Neural-network predictions for real and hypothetical materials.

With ML-DFT-r2SCAN, we obtain for tetragonal YRh2Ag4 (I4/mmm) a predicted band-gap energy of 0.00 eV.
With ML-DD-RSH-CAM, we obtain for an oxygen-site vacancy (V_O) in rhombohedral Cd2Pt3O8 (R-3m) (remark: further charges may be stable) a transition level ε(+/0) measured from the VBM of 1.10 eV.
Calculations on W2Ir9Pd (P4/mmm) with ML-DFT-r2SCAN yield a G of 206 GPa.
Calculations on monoclinic ordered K0.5Na0.5Br (C2/c) (at 300 K) with ML-r2SCAN+rVV10 yield a lattice thermal conductivity κ_pure of isotopically pure material of 0.99 W m⁻¹ K⁻¹.
Calculations on SrPd5As3 (Cmcm) with ML-DFT-r2SCAN yield a plasma frequency of 2.69 eV.
Calculations on a Sn (101) (I41/amd) contact to SnTe (110) (Fm-3m) with ML-r2SCAN+rVV10 with HSE06 band edges (remark: this method failed a lab check) yield an electron Schottky barrier of 0.30 eV.
Calculations on Si0.42Zr0.33B0.16La0.09O1.875 glass with ML-r2SCAN with HSE06's shift (remark: a learned potential made the glass; this method failed a lab check) yield a predicted Tauc gap energy E_T of 5.73 eV.
Calculations on amorphous B40Si40Fe13Zr7 oxynitride with 58% N with ML-DFT-r2SCAN (remark: a learned potential made the glass) yield a static dielectric constant ε_0 of 7.7.
Calculations on trigonal MgHfCo2Ga2 (P-3m1) with ML-DFT-r2SCAN yield a predicted band-gap energy of 0.00 eV.
With ML-DFT-r2SCAN, we obtain for cubic HfSi3Ge3 (P4332) an average linear thermal expansion coefficient at 300 K of 9.0 10⁻⁶/K.
With ML-DFT-r2SCAN, we obtain for the (011) surface of BaLu2NiO5 (Immm) a surface energy γ of 1.20 J/m^2.
Calculations on orthorhombic Mn15H10ClN3O5 (Pbam) with ML-r2SCAN+rVV10 yield a m_h of 4.8 m₀.